A fitted model's guesses for known or invented materials (not simulated directly)

hexagonal Tb3CuSnS7 (terbium copper tin sulfide) (P6_3), Sn-site Sb (Sb_Sn) / ML-r²SCAN with HSE06 band edges (remark: further charges may be stable; 4f levels left out) / (0/-1) thermodynamic transition level above the valence band edge 1.4 eV